Rough figures, taken from calculations and perturbed at random

## monoclinic ZrO2 (P21/c), Sc on Zr's site next to Ta on Zr's site
approximate hybrid DFT (HSE06) results
binding energy (positive if they attract) (Sc_Zr(-1) + Ta_Zr(0) → Sc_Zr–Ta_Zr(-1)): 0.21 eV

## ZnTe (F-43m), (N_Te–N_Te) defect complex
approximate hybrid DFT (HSE06) results
remark: the host may rearrange around N_Te–N_Te(+2)
binding energy (positive if they attract) (N_Te(-1) + N_Te(-1) + 4 h⁺ → N_Te–N_Te(+2)): 2.39 eV

## monoclinic HfO2 (P21/c), (La_Hf–Ta_Hf) defect complex
approximate hybrid DFT (HSE06) results
binding energy (positive if they attract) (between neutral defects): 3.99 eV

## antiferrodistortive TiSrO3, (Mg_Ti–Na_Sr) defect complex
approximate hybrid DFT (HSE06) results
remark: sensitive to the host's soft mode; the perfect host can distort, which the reference lacks; the host may rearrange around Mg_Ti–Na_Sr(0); the host may rearrange around Mg_Ti–Na_Sr(-1)
transition level below conduction band (0/-1): 2.82 eV

## Mo (Im-3m), Vac_Mo-mediated Cu_Mo diffusion, bcc
approximate DFT (r2SCAN) results
migration barrier (in all three dimensions): 1.36 eV

## β-Ga2O3 (C2/m), Zn on Ga's site next to a vacancy of Ga
approximate hybrid DFT (HSE06) results
remark: Zn_Ga–v_Ga(+2) can rearrange into a lower defect; the host may rearrange around Zn_Ga–v_Ga(+2); Zn_Ga–v_Ga(+1) can rearrange into a lower defect; the host may rearrange around Zn_Ga–v_Ga(+1); Zn_Ga–v_Ga can rearrange into a lower defect
transition level above valence band (+2/+1): 0.83 eV

## GaN (P63mc), Be migration by the vacancy mechanism, wurtzite, on Ga's site, paired with a vacancy of Ga, charge -4
approximate DFT (r2SCAN) results
remark: The guest and the vacancy have formal charges of one sign, so they may repel, and be kept together only by the definition
migration barrier (within the (0 0 1) plane): 1.88 eV

## TaN (P-6m2), Vac_Ta-mediated Cu_Ta diffusion, WC-type
approximate DFT (r2SCAN) results
remark: 2 of the search's elastic bands or relaxations gave no result, which could hide a lower path
migration barrier (within the (0 0 1) plane): 2.71 eV

## Sc2O3 (Ia-3), Ga migration by the interstitial mechanism, bixbyite, charge +1
approximate hybrid DFT (HSE06) results
migration barrier (in all three dimensions): 1.64 eV

## AlN (P63mc), interstitial Au diffusion, wurtzite, 1- charge state
approximate DFT (r2SCAN) results
migration barrier (within the (0 0 1) plane): 0.29 eV

## diamond cubic Si (Fd-3m), Au on Si's site next to interstitial Li
approximate hybrid DFT (HSE06) results
binding energy (positive if they attract) (between neutral defects): 0.85 eV

## CdTe (F-43m), interstitial N diffusion, zinc-blende, 1+ charge state, unpaired electrons: 2
approximate hybrid DFT (HSE06) results
migration barrier (in all three dimensions): 0.9 eV

## β-Si3N4, (Ge_Si–O_N) defect complex
approximate hybrid DFT (HSE06) results
remark: the host may rearrange around O_N(0)
binding energy (positive if they attract) (between neutral defects): 1.36 eV

## zinc-blende GaAs (F-43m), Mg on Ga's site next to Te on As's site
approximate hybrid DFT (HSE06) results
binding energy (positive if they attract) (Mg_Ga(-1) + Te_As(+1) → Mg_Ga–Te_As(0)): 0.48 eV

## 4H-SiC (P63mc), (Sc_Si–O_i) defect complex
approximate hybrid DFT (HSE06) results
binding energy (positive if they attract) (Sc_Si(0) + O_i(+1) → Sc_Si–O_i(+1)): 1.57 eV

## zinc blende ZnSe (F-43m), (In_Zn–Vac_Zn) defect complex
approximate hybrid DFT (HSE06) results
remark: the host may rearrange around In_Zn–v_Zn(+1)
transition level above valence band (+1/0): 0.53 eV

## low quartz (SiO2), (Al_Si–B_Si) defect complex
approximate hybrid DFT (HSE06) results
binding energy (positive if they attract) (Al_Si(-1) + B_Si(-1) → Al_Si–B_Si(-2)): -1.01 eV

## WSe2 (P63/mmc), interstitial Ca diffusion, bulk 2H, 2+ charge state
approximate DFT (r2SCAN) results
remark: r2SCAN's barrier changed by -0.26 eV from the smaller supercell to the larger, so it may not be converged in the cell's size
migration barrier (within the (0 0 1) plane): 1.66 eV

## periclase (MgO), (Li_Mg–Ti_Mg) defect complex
approximate hybrid DFT (HSE06) results
binding energy (positive if they attract) (Li_Mg(-1) + Ti_Mg(+2) → Li_Mg–Ti_Mg(+1)): 1.15 eV

## LiTaO3 (R3c), In migration by the interstitial mechanism, rhombohedral, charge +3
approximate DFT (r2SCAN) results
migration barrier (within the (0 0 1) plane): 4.07 eV

## bixbyite In2O3 (Ia-3), (Mo_In–Zn_In) defect complex
approximate hybrid DFT (HSE06) results
binding energy (positive if they attract) (Mo_In(+3) + Zn_In(-1) → Mo_In–Zn_In(+2)): 1.9 eV

## alpha-Al2O3, (Ge_Al–Zn_Al) defect complex
approximate hybrid DFT (HSE06) results
remark: some electrons of Ge_Al–Zn_Al(-4) may be the host's own; Ge_Al–Zn_Al(-4) may not be converged
transition level below conduction band (-2/-4): -0.4 eV

## hexagonal La2O3 (P-3m1), vacancy of O next to a vacancy of O
approximate hybrid DFT (HSE06) results
transition level above valence band (0/-1): 4.91 eV

## zinc blende Si0.5Ge0.5, (P_Ge–Sn_Ge) defect complex, an ordered alloy
approximate hybrid DFT (HSE06) results
remark: P_Ge–Sn_Ge(+1) can rearrange into a lower defect; Sn_Ge(0) can rearrange into a lower defect
binding energy (positive if they attract) (P_Ge(+1) + Sn_Ge(0) → P_Ge–Sn_Ge(+1)): 0.1 eV